Estimates, from a fitted model

Columns: ML-estimated Debye temperature θ_D [K]; ML-estimated incompressibility [GPa]; ML-estimated thermal conductivity λ [W/(m K)]
Zn8Pt5 = 290 150 77
Tb3As6Pd20 = 230 136 14.9
Al5C2 = 720 133 18.0
Ni1.09Rh0.91 = 450 224 82
MgPt3N = 230 195 14.5
La5AgCu3 = 160 42.4 5.00
Nb2V0.5Mn1.5N3 = 560 245 16.6